Task: estimate the ML-r²SCAN result for Rh/AlAs(001).
Answer: interfacial energy -0.23 J/m2

Q: What does ML-r²SCAN+rVV10 give for K2SrMg2Se4 (R-3, rhombohedral)?
A: The electron band mass is 0.28 m_e.

Q: What does ML-r²SCAN+rVV10 give for K4Ga3Bi9S22 (P21/m, monoclinic) (remark: without LO-TO splitting)?
A: The highest-frequency Γ mode without LO–TO splitting is 417 cm⁻¹.

Task: estimate the ML-r²SCAN+rVV10 with HSE06 band edges result for the TaP(001)/tetragonal BaTiO3(100) contact (remark: this method failed a lab check).
Answer: electron barrier height 0.19 eV

Q: What does ML-r²SCAN+rVV10 with HSE06 band edges give for monolayer Bi2Te3 on 1T-TaSe2 (remark: this method failed a lab check)?
A: The electron barrier height is -0.08 eV.

Q: What does ML-r²SCAN, quasi-harmonic to first order give for MgSc4SiSn2O13 (P21, monoclinic)?
A: The r2SCAN-calculated average linear thermal expansivity at T = 300 K is 5.8 10⁻⁶/K.

Task: estimate the ML-r²SCAN result for YGe7As7O28F10 (Pnma).
Answer: electron band mass 0.49 m_e

Q: What does ML-r²SCAN with HSE06 band edges give for NbPt2/ZnSe(110) (remark: this method failed a lab check)?
A: The electron barrier height is 0.98 eV.